Estimates for ideal, clean interfaces

film of ZnTe(110) (F-43m) on Rh₂S₃(010) (Pbcn) by ML-predicted r²SCAN+rVV10 → work of interfacial separation 0.96 J m-2
Fd-3m Ti2C(100) on P4/nmm Bi2OS2(001) by ML-predicted r²SCAN+rVV10 (remark: this method failed a lab check: work of separation) → work of interfacial separation 2.48 J m-2